Surrogate-model predictions

Calculations on Pm-3m BaSnO<sub>3</sub>(110) on top of Fm-3m CaSe(100) with estimated r²SCAN+rVV10 yield a W<sub>sep</sub> of 0.78 J/m².

Calculations on I4/mmm Cs<sub>2</sub>HgO<sub>2</sub>(101) on top of P-3m1 CaMg<sub>2</sub>Sb<sub>2</sub>(0001) with estimated r²SCAN+rVV10 yield a W<sub>sep</sub> of 0.79 J/m².

With estimated r²SCAN+rVV10, we obtain for I4/mcm V5Si3(101) on Cmcm SrSn(010) a W<sub>sep</sub> of 1.92 J/m².

With estimated r²SCAN+rVV10, we obtain for I4/mmm TiGa<sub>3</sub>(112) on top of P-31m Li<sub>2</sub>ZrF<sub>6</sub>(10-10) (remark: this method failed a lab check: work of separation) a W<sub>sep</sub> of 0.28 J/m².

With estimated r²SCAN+rVV10, we obtain for I4/m Zr<sub>5</sub>Te<sub>4</sub>(110) on top of I-42m Cu<sub>2</sub>HgGeS<sub>4</sub>(110) (remark: this method failed a lab check: work of separation) a W<sub>sep</sub> of 0.72 J/m².

Calculations on P-4m2 InGaAs<sub>2</sub>(112) [zincblende (110)] on top of F-43m ZnSe(110) with estimated r²SCAN+rVV10 yield a W<sub>sep</sub> of 1.24 J/m².

With estimated r²SCAN+rVV10, we obtain for I4<sub>1</sub>/amd WB(001) on top of P-3m1 PtSe<sub>2</sub>(0001) a W<sub>sep</sub> of 1.17 J/m².

Calculations on Cmcm HfSi<sub>2</sub>(010) on top of P4/mbm RbAlF<sub>4</sub>(111) with estimated r²SCAN+rVV10 (remark: this method failed a lab check: work of separation) yield a W<sub>sep</sub> of 1.02 J/m².